Surrogate-model predictions for real and hypothetical materials

formula, functional, remark, predicted band gap energy by the Tauc method [eV]
amorphous Ti42Nb32Te26 oxide, ML-r²SCAN with HSE06's shift, a learned potential made the glass; this method failed a lab check, 3.8
amorphous Pa67Y33 oxynitride with 14% N, ML-r²SCAN with HSE06's shift, a learned potential made the glass; this method failed a lab check, 3.8
amorphous La₂O₃-TiO₂-HfO₂ (molar ratio 40.8:53.5:5.6), ML-r²SCAN with HSE06's shift, a learned potential made the glass; this method failed a lab check, 4.6
amorphous Si82Al16Ge2 oxide, ML-r²SCAN with HSE06's shift, a learned potential made the glass; this method failed a lab check, 6.6
amorphous As19Se76Te5, ML-r²SCAN with HSE06's shift, a learned potential made the glass; this method failed a lab check, 1.4
amorphous Si70Co13Al9Zr8 oxynitride with 76% N, ML-r²SCAN with HSE06's shift, a learned potential made the glass; this method failed a lab check, 3.6
amorphous Sr63B20P17 oxide, ML-r²SCAN with HSE06's shift, a learned potential made the glass; this method failed a lab check, 5.5
amorphous SiO₂-TiO₂-B₂O₃-ZrO₂ (molar ratio 74.3:11.5:4.7:9.4), ML-r²SCAN with HSE06's shift, a learned potential made the glass; this method failed a lab check, 5.0
amorphous Sb90Ba10 oxide, ML-r²SCAN with HSE06's shift, a learned potential made the glass; this method failed a lab check, 3.1
amorphous ZrO₂-La₂O₃-HfO₂ (molar ratio 69.4:15.6:15), ML-r²SCAN with HSE06's shift, a learned potential made the glass; this method failed a lab check, 5.2
amorphous Na₂O-doped ZrO₂ (9.9 mol% Na₂O), ML-r²SCAN with HSE06's shift, a learned potential made the glass; this method failed a lab check, 5.2
amorphous Hf₀.₆₈Si₀.₁₆Al₀.₁₆O₀.₇₃N₀.₇₉, ML-r²SCAN with HSE06's shift, a learned potential made the glass; this method failed a lab check, 3.5